Machine-learning estimates, not calculations

- HfRu(100) [Pm-3m] grown on TiSi$_{2}$(001) [Fddd]: estimated r2SCAN+rVV10 work of separation 4.8 J/m²
- Pbcm TlF(100) on I41/amd SrCu2O2(100): estimated r2SCAN+rVV10 work of separation 0.5 J/m²